Values estimated by a neural network for materials that may not exist (not simulated directly)

crystal & space group & system & theory & remark & result \\
\hline
Fe$_2$Pt$_7$ & Fmmm & interchange of one Fe atom and one Pt atom, charge: 0 & ML-r2SCAN & - & close anti-site pair energy 0.23 eV \\
Mg$_{28}$AlInCo$_2$ & R$\bar{3}$m & - & ML-r2SCAN & - & formation energy from the elements 0.04 eV/atom \\
Zn$_3$O$_2$(CO$_3$)$_2$ & P2$_1$/c & - & ML-r2SCAN & - & electron effective mass m* 1.12 m_0 \\
cubic CaO(100) with a cubic ScS(100) overlayer & - & - & ML-r²SCAN+rVV10 with HSE06 band edges & this method failed a lab check & E$_c$ − E$_F$ at the interface 1.23 eV \\
Ag2VO2(AsO4) & P-1 & W on V's site & ML-DD-RSH-CAM & further charges may be stable & (+/0) charge transition level above the VBM 2.19 eV \\
La$_4$Pb$_3$O$_{12}$ & I$\bar{4}$3d & interchange of one La atom and one Pb atom, charge: 0 & ML-r2SCAN & - & close anti-site pair energy 1.18 eV \\
RhSb/Ge(100) & - & - & ML-r2SCAN & - & interfacial energy 0.63 J/m² \\
Y$_2$Zn$_2$S$_5$ (0 0 1) surface & C2/c & from the bulk band edges & ML-r2SCAN & - & ionization energy 6.26 eV \\
La3Y3Sc20Ni10 & Pmmm & - & ML-PBEsol+SOC & - & resistivity ρ at 300 K 191 μΩ-cm \\
TiIr$_3$/InGaP$_2$(001) & - & - & ML-r²SCAN with HSE06 band edges & this method failed a lab check & E$_c$ − E$_F$ at the interface 0.76 eV \\
NbNi$_3$/β-Ga$_2$O$_3$($\bar{2}$01) & - & - & ML-r²SCAN with HSE06 band edges & this method failed a lab check & E$_c$ − E$_F$ at the interface 0.12 eV \\
RhSnS & P21/c & interstitial H & ML-DD-RSH-CAM & further charges may be stable & (+/0) charge transition level above the VBM 0.37 eV \\